Crystal, Symmetry, Case, Theory, Remark, Result
amorphous Ti0.9Mg0.1O1.9 on GaSb, -, -, ML-r2SCAN with hybrid band edges, a learned potential made the glass; this method failed a lab check, ΔEc (barrier for electrons) 0.83 eV
"glassy La–Ti–Zr–O (23 at.% La, 8.9 at.% Ti, 5.2 at.% Zr and 62.8 at.% O)", -, -, ML-r2SCAN with HSE06's shift, a learned potential made the glass; this method failed a lab check, predicted band gap energy by the Tauc method 4.71 eV
Cu2MgSnSe4, I-4, -, ML-r2SCAN, -, r2SCAN-BTE orientationally averaged lattice thermal conductivity at 300 K in the isotopically pure limit 4.9 W/(m K)
monolayer SnS on Al(111), -, -, ML-r2SCAN+rVV10, -, unrelaxed W_sep 0.54 J/m2
orthorhombic Sc6Rh2Ga, No. 71, (110) surface plane, ML-r2SCAN, -, electron work function 3.66 eV
triclinic ordered Ti2Se4.5S4.5, No. 2, -, ML-r2SCAN+rVV10, -, predicted electronic band gap 0.61 eV
monoclinic Ba5PtPd, No. 15, -, ML-r2SCAN, -, plasma frequency ωp 1.62 eV
monoclinic PdIn6Sn2, No. 5, (101) surface plane, ML-r2SCAN+rVV10, -, electron work function 4.17 eV
"glassy Zr–Hf–La–O (15 at.% Zr, 14.3 at.% Hf, 4.8 at.% La and 65.9 at.% O)", -, -, ML-r2SCAN with HSE06's shift, a learned potential made the glass; this method failed a lab check, predicted band gap energy by the Tauc method 5.26 eV
glassy oxygen (mass density 3.044 g cm⁻³), -, -, ML-r2SCAN+rVV10, a learned potential made the glass, ΔE_form -0.42 eV atom⁻¹
Au(111) on a Sn-ended orthorhombic perovskite-type CaSnO3(010) substrate, -, -, ML-r2SCAN+rVV10 with HSE06 band edges, -, electron barrier height 1.89 eV
cubic Y6Mg23, No. 225, -, ML-r2SCAN, -, shear modulus 25.6 GPa
tetragonal Be15MoS16, No. 121, -, ML-r2SCAN and HSE06, -, static k value 7.6
amorphous Sr37Mg36Si27 oxide, -, -, ML-r2SCAN, a learned potential made the glass, energy of formation per atom -3.06 eV atom⁻¹
monoclinic ZnIn2Ga4Hg8, No. 8, -, ML-r2SCAN, -, predicted electronic band gap 0.00 eV
Al0.1875Ga0.8125As/GaAs0.5P0.5 on GaAs(001), -, -, ML-HSE06 + spin-orbit coupling, this method failed a lab check, electron barrier from Al0.1875Ga0.8125As into GaAs0.5P0.5 0.15 eV